| Compound | Space group | Functional | Photon energy at which the direct absorption coefficient reaches 10 μm⁻¹ [eV] |
|---|---|---|---|
| C10H14Cd2Cl4CuN4O8 | P-1 | ML-r²SCAN+rVV10 shifted to the HSE06 gap | 5.38 |
| CsHg2VCl8 | P-1 | ML-r²SCAN+rVV10 shifted to the HSE06 gap | 4.78 |
| RbBiSnS4 | P2_1/c | ML-r²SCAN shifted to the HSE06 gap with spin–orbit coupling | 2.55 |
| Ba6Ta2O11 | P1 | ML-r²SCAN shifted to the HSE06 gap | 5.67 |
| BaAg2SiS4 | I222 | ML-r²SCAN+rVV10 shifted to the HSE06 gap | 3.90 |
| Na3Fe2CrO6 | C2/m | ML-r²SCAN+U shifted to the HSE06 gap | 3.72 |
| Mn8H8ClN3S | P-1 | ML-r²SCAN+rVV10 shifted to the HSE06 gap | 2.65 |
| ScAl2CON | R-3m | ML-r²SCAN shifted to the HSE06 gap | 3.17 |